Machine-learning estimates, not calculations

Within ML-HSE06, substitutional W on the Ga site and an empty Ga lattice site side by side in wurtzite GaN is found to have a binding energy associated with W_Ga(+2) + v_Ga(-1) → W_Ga–v_Ga(+1) of 2.87 eV. Nitrogen in place of one oxygen atom beside substitutional germanium on the zirconium sublattice in HfZrO4 [Pc] (an ordered alloy) was studied in ML-predicted HSE06, where its binding energy (positive if they attract) (Ge_Zr(0) + N_O(-1) → Ge_Zr–N_O(-1)) equals 0.51 eV. Within surrogate HSE06, interstitial Cr next to interstitial F in cubic Sc2O3 [Ia-3] is found to have a reaction energy gain for Cr_i(+3) + F_i(-1) → Cr_i–F_i(+2) of 1.17 eV. A complex of Te substituting for P and a F_i interstitial in zinc-blende GaP was studied in ML-HSE06, where its pair binding energy (Te_P(+1) + F_i(-1) → Te_P–F_i(0)) equals 0.55 eV. As occupying one O site as a nearest neighbour of Sr on the Hf sublattice in monoclinic HfO2 was studied in estimated HSE06, where its association energy for As_O(+5) + Sr_Hf(0) → As_O–Sr_Hf(+5) equals 3.28 eV. The nearest-neighbour configuration of one Fe atom in an interstitial position and Sn at a site normally held by Al in wurtzite AlN was studied in surrogate HSE06, where its binding energy (Fermi level at the conduction band's bottom) equals 0.75 eV. Ta on W's site next to interstitial K in 2H-WSe2 was studied in ML-HSE06, where its association energy for Ta_W(-1) + K_i(+1) → Ta_W–K_i(0) equals 0.4 eV. Au at a site normally held by C adjacent to substitutional Ca on the Si site in 4H-SiC [P63mc] was studied in ML-predicted HSE06, where its binding energy (positive if they attract) (Fermi level at mid-gap) equals 1.92 eV. Within surrogate HSE06, a complex of Se occupying one Te site and one Fe atom in an interstitial position at nearest-neighbour separation in cubic CdTe is found to have a pair binding energy (Se_Te(0) + Fe_i(+1) → Se_Te–Fe_i(+1)) of 0.14 eV. C on the O site next to La at an In site in bixbyite In2O3 was studied in ML-estimated HSE06, where its binding energy of the +4 complex equals -0.02 eV. Ba on B's site next to Cd on B's site in h-BN [P63/mmc] was studied in surrogate HSE06, where its binding energy (positive if they attract) (Ba_B(+1) + Cd_B(+1) → Ba_B–Cd_B(+2)) equals 1.28 eV. Substitutional Mg on the Ge site paired with B substituting for Ge at nearest-neighbour distance in zinc-blende SiGe [F-43m] (an ordered alloy) was studied in estimated HSE06, where its binding energy with pair and constituents neutral equals 0.38 eV. A complex of Fe on the Sr site and Si in place of one O atom in tetragonal SrTiO3 [I4/mcm] was studied in ML-estimated HSE06, where its neutral-state association energy equals 1.32 eV. Within ML-HSE06, substitutional N on the O site with one Ga atom in place of a host Al atom as its nearest neighbour in α-Al2O3 is found to have a binding energy at E_F = the valence band's top of 0 eV. Within surrogate HSE06, the first-neighbour pair formed by the Ca-on-Si substitution and one N atom in place of a host O atom in quartz (SiO2) [P3221] is found to have a binding energy (positive if they attract) (Ca_Si(0) + N_O(0) → Ca_Si–N_O(0)) of 2.66 eV. Within estimated HSE06 hybrid DFT, Cl in an interstitial position paired with vanadium in an interstitial position in zinc telluride is found to have a complex binding energy (energy cost of separating the pair) for Cl_i^-1 + vanadium_i^+2 -> (Cl_i-vanadium_i)^+1 of 0.99 eV. Within estimated HSE06, Mo on Ga's site next to S on O's site in β-Ga2O3 is found to have a binding energy (positive if they attract) (between neutral defects) of 0.06 eV. Strontium in place of one tin atom next to interstitial manganese in rutile SnO2 was studied in surrogate HSE06, where its fixed-charge binding energy (q = +3) equals 2.46 eV. Within ML-predicted HSE06, the Si-on-N substitution directly beside a single Na atom replacing Si in β-Si3N4 [P63/m] is found to have a reaction energy gain for Na_Si(+1) + Si_N(+2) → Na_Si–Si_N(+3) of 7.59 eV. Within ML-estimated HSE06, a nearest-neighbor pair of P at an In site and La replacing an In atom in zinc-blende InP [F-43m] is found to have a binding energy associated with La_In(0) + P_In(0) → La_In–P_In(0) of 0.37 eV. The nearest-neighbour pair of the Sc_La substitutional defect and an empty O lattice site in rhombohedral LaAlO3 was studied in estimated HSE06, where its fixed-charge binding energy for Sc_La(0) + v_O(0) → Sc_La–v_O(0) equals 0.07 eV. Within ML-predicted HSE06, the Si_S-Ti_W pair in bulk 2H-WS2 is found to have a binding energy (positive if they attract) (Si_S(0) + Ti_W(0) → Si_S–Ti_W(0)) of 0.51 eV. Mg on Zn's site next to N on O's site in wurtzite ZnO [P63mc] was studied in ML-HSE06, where its pair binding energy (Mg_Zn(0) + N_O(+3) → Mg_Zn–N_O(+3)) equals -0.12 eV. Within ML-predicted HSE06, a complex of Sc substituting for C and a Be interstitial in diamond (C) is found to have a E_B (neutral) of 3.9 eV. Within ML-HSE06, aluminum in place of one copper atom paired with carbon replacing an oxygen atom in Cu2O [Pn-3m] is found to have a defect-pair binding energy for Al_Cu(+2) + C_O(-1) → Al_Cu–C_O(+1) of 1.66 eV. The 1NN complex of an empty In lattice site with Ti at a site normally held by In in CuAu-type InGaAs2 (an ordered alloy) was studied in ML-estimated HSE06, where its energy released by the reaction Ti_In(+1) + v_In(-2) → Ti_In–v_In(-1) equals 0.68 eV. Within ML-estimated HSE06, the Ge_Ti-N_O pair in anatase TiO2 is found to have a pair binding energy (Ge_Ti(0) + N_O(+7) → Ge_Ti–N_O(+7)) of 0.31 eV. Y on Zr's site next to Zn on Zr's site in monoclinic ZrO2 [P21/c] was studied in ML-HSE06, where its binding energy for Y_Zr(-1) + Zn_Zr(0) → Y_Zr–Zn_Zr(-1) equals 0.75 eV. Zn occupying one Ge site immediately neighbouring the Ga-on-Ge substitution in α-Ge was studied in surrogate HSE06, where its stabilization energy of the pair in Ga_Ge(-1) + Zn_Ge(-2) + h⁺ → Ga_Ge–Zn_Ge(-2) equals -0.38 eV. A nearest-neighbor pair of a K_i interstitial and W substituting for Ga in zinc-blende GaAs was studied in estimated HSE06, where its binding energy with pair and constituents neutral equals 0.63 eV. Within ML-predicted HSE06, the first-neighbour pair formed by one H atom in an interstitial position and one Na atom in place of a host In atom in InGaZnO4 [P2/m] (an ordered alloy) is found to have a binding energy in the neutral charge state of 3.45 eV. H on Si's site next to interstitial Li in silicon was studied in estimated HSE06, where its binding energy (Fermi level at the conduction band's bottom) equals 0.57 eV.